Surrogate-model predictions

Task: estimate the ML-estimated HSE06 result for a substitutional scandium impurity at the hafnium site adjacent to a substitutional titanium impurity at the hafnium site in zircon-type hafnium silicate.
Answer: binding energy of the complex (neutral defects, > 0 is attractive) 0.09 eV

Task: estimate the ML-predicted HSE06 result for Lu on Mo's site next to Ta on Mo's site in 2H-MoS2 in P63/mmc.
Answer: binding energy of the complex (EF at the CBM, > 0 is attractive) -0.55 eV

Task: estimate the ML-HSE06 result for a substitutional gallium impurity at the carbon site adjacent to a substitutional sulfur impurity at the carbon site in 4H-silicon carbide in P63mc.
Answer: binding energy of the complex ((Ga_C-S_C) (q = +1) formed from Ga_C (q = -1) + S_C (q = +2), > 0 is attractive) 0.92 eV

Task: estimate the ML-predicted HSE06 result for a substitutional potassium dopant adjacent to cobalt at an interstitial site in diamond cubic silicon.
Answer: binding energy of the complex ((K_Si-Co_i) (q = +2) formed from K_Si (q = +1) + Co_i (q = +1), > 0 is attractive) 0.51 eV

Q: What does ML-HSE06 give for a substitutional sulfur impurity at the oxygen site adjacent to potassium at an interstitial site in baddeleyite-type hafnium oxide?
A: The binding energy of the complex ((S_O-K_i) (q = -1) formed from S_O (q = 0) + K_i (q = -1), > 0 is attractive) is 0.51 eV.

Q: What does ML-predicted HSE06 give for a substitutional barium impurity at the gallium site adjacent to a substitutional titanium impurity at the gallium site in zinc blende gallium phosphide?
A: The binding energy of the complex (EF at the CBM, > 0 is attractive) is -0.13 eV.

Task: estimate the ML-predicted HSE06 result for Cu on Ge's site next to N on O's site in alpha-quartz GeO2 in P3121.
Answer: binding energy of the complex ((Cu_Ge-N_O) (q = +1) formed from Cu_Ge (q = 0) + N_O (q = +1), > 0 is attractive) 3.58 eV

Task: estimate the ML-HSE06 result for Sc on Si's site next to interstitial F in Si2N2O in Cmc21.
Answer: binding energy of the complex ((Sc_Si-F_i) (q = -4) formed from Sc_Si (q = -1) + F_i (q = -3), > 0 is attractive) -0.52 eV

Task: estimate the surrogate HSE06 result for a substitutional arsenic impurity at the gallium site adjacent to potassium at an interstitial site in wurtzite gallium nitride.
Answer: binding energy of the complex (EF at the CBM, > 0 is attractive) 0.42 eV

Q: What does ML-estimated HSE06 give for Ge on In's site next to O on As's site in CuAu-I ordered InGaAs2 in P-4m2 (an ordered alloy)?
A: The binding energy of the complex (neutral defects, > 0 is attractive) is 0.24 eV.

Task: estimate the surrogate HSE06 result for a substitutional sulfur impurity at the nitrogen site adjacent to sodium at an interstitial site in beta-silicon nitride in P63/m.
Answer: binding energy of the complex ((S_N-Na_i) (q = +2) formed from S_N (q = +1) + Na_i (q = +1), > 0 is attractive) -0.54 eV

Q: What does ML-HSE06 give for a substitutional boron impurity at the calcium site adjacent to cobalt at an interstitial site in fluorite calcium fluoride?
A: The binding energy of the complex ((B_Ca-Co_i) (q = -1) formed from B_Ca (q = -1) + Co_i (q = 0), > 0 is attractive) is 2.08 eV.

Q: What does surrogate HSE06 give for a substitutional gallium impurity at the sulfur site adjacent to hydrogen at an interstitial site in 2H-tungsten disulfide?
A: The binding energy of the complex ((Ga_S-H_i) (q = -1) formed from Ga_S (q = -1) + H_i (q = 0), > 0 is attractive) is 1.66 eV.

Task: estimate the ML-predicted HSE06 result for a substitutional gallium impurity at the boron site adjacent to a substitutional phosphorus impurity at the boron site in cubic boron nitride.
Answer: binding energy of the complex ((Ga_B-P_B) (q = +1) formed from Ga_B (q = 0) + P_B (q = +1), > 0 is attractive) 0.42 eV

Q: What does ML-HSE06 give for a substitutional scandium impurity at the zirconium site adjacent to a vacant zirconium site in ordered Hf0.5Zr0.5O2 in Pc (an ordered alloy)?
A: The binding energy of the complex (neutral defects, > 0 is attractive) is 0.74 eV.

Q: What does ML-predicted HSE06 give for a substitutional beryllium impurity at the aluminum site adjacent to a substitutional tin impurity at the aluminum site in alpha-alumina in R-3c?
A: The binding energy of the complex ((Be_Al-Sn_Al) (q = +2) formed from Be_Al (q = +1) + Sn_Al (q = +1), > 0 is attractive) is -0.06 eV.

Q: What does ML-estimated HSE06 give for potassium at an interstitial site adjacent to vanadium at an interstitial site in alpha-tin monoxide?
A: The binding energy of the complex ((K_i-vanadium_i) (q = +3) formed from K_i (q = +1) + vanadium_i (q = +2), > 0 is attractive) is -0.3 eV.

Q: What does ML-estimated HSE06 give for a substitutional carbon impurity at the oxygen site adjacent to a substitutional hafnium impurity at the zinc site in wurtzite zinc oxide?
A: The binding energy of the complex ((C_O-Hf_Zn) (q = 0) formed from C_O (q = -1) + Hf_Zn (q = +2) + e⁻, > 0 is attractive) is 1.47 eV.

Q: What does estimated HSE06 give for a substitutional barium impurity at the zirconium site adjacent to a substitutional lanthanum impurity at the zirconium site in monoclinic zirconia?
A: The binding energy of the complex (neutral defects, > 0 is attractive) is 0.63 eV.

Task: estimate the estimated HSE06 result for a substitutional hafnium impurity at the indium site adjacent to a substitutional sodium impurity at the indium site in IGZO in P2/m (an ordered alloy).
Answer: binding energy of the complex ((Hf_In-Na_In) (q = +1) formed from Hf_In (q = +1) + Na_In (q = 0), > 0 is attractive) 0.29 eV

Q: What does ML-predicted HSE06 give for W on In's site next to interstitial Cr in bixbyite In2O3 in Ia-3?
A: The binding energy of the complex (EF at the CBM, > 0 is attractive) is 0.94 eV.

Q: What does ML-HSE06 give for a substitutional silicon impurity at the lanthanum site adjacent to a substitutional zinc impurity at the lanthanum site in hexagonal lanthanum oxide?
A: The binding energy of the complex (EF at the CBM, > 0 is attractive) is 0.43 eV.

Task: estimate the ML-predicted HSE06 result for a substitutional magnesium impurity at the zinc site adjacent to a substitutional tungsten impurity at the zinc site in zinc blende ZnSe in F-43m.
Answer: binding energy of the complex ((Mg_Zn-W_Zn) (q = +2) formed from Mg_Zn (q = 0) + W_Zn (q = +2), > 0 is attractive) 0.08 eV

Q: What does ML-HSE06 give for hydrogen at an interstitial site adjacent to nickel at an interstitial site in cubic boron arsenide?
A: The binding energy of the complex ((H_i-Ni_i) (q = 0) formed from H_i (q = 0) + Ni_i (q = 0), > 0 is attractive) is 0.44 eV.